Estimated by a model fitted to DFT

| crystal | system | theory | binding energy (positive if they attract) (Fermi level at the host's own trapped hole's level) [eV] |
|---|---|---|---|
| m-hafnium oxide | complex formed by sodium in an interstitial position and a missing oxygen atom | surrogate hybrid DFT (HSE06) | -0.13 |